interface of In<sub>0.125</sub>Al<sub>0.5</sub>Ga<sub>0.375</sub>Sb with Al<sub>0.25</sub>Ga<sub>0.75</sub>Sb grown on InP(110) by ML-HSE06 with spin–orbit coupling (remark: this method failed a lab check) → hole barrier from the first layer into the second -0.03 eV